compound, method, remark, electron barrier [eV]
InGaAs2 with an a-Sc2Sn2O7 overlayer, ML-r2SCAN with hybrid band edges, a learned potential made the glass; this method failed a lab check, 1.0